Surrogate-model predictions for known or invented materials:

According to ML-DFT-r2SCAN, the Pt₂Ge/4H-SiC(0001̄) interface has an interface energy of 0.57 J m⁻².
According to ML-DFT-r2SCAN, the ZrIr₃/CdSe(0001̄) interface has an interface energy of 0.60 J m⁻².
At the ML-DFT-r2SCAN level, the Fe₂B/AlGaN₂(101̄0) interface shows an interface energy of 3.31 J m⁻².
At the ML-DFT-r2SCAN level, LaB6 on c-BN(110) shows an interface energy of 4.06 J m⁻².
According to ML-DFT-r2SCAN, the ZrNi₃/SiGe(110) interface has an interface energy of 0.40 J m⁻².
At the ML-DFT-r2SCAN level, the Ti₅Si₃/AlN(101̄0) interface shows an interface energy of 2.23 J m⁻².
According to ML-DFT-r2SCAN, the TaCr₂/In₂AsP(110) interface has an interface energy of 0.80 J m⁻².
At the ML-DFT-r2SCAN level, the TiGe₂/InP(110) interface shows an interface energy of 0.91 J m⁻².